lanthanum nickel ruthenium germanide (LaNiRuGe$_{2}$) (I$\bar{4}$m2) | ML-r²SCAN | mean acoustic wave velocity: 3.1 km s⁻¹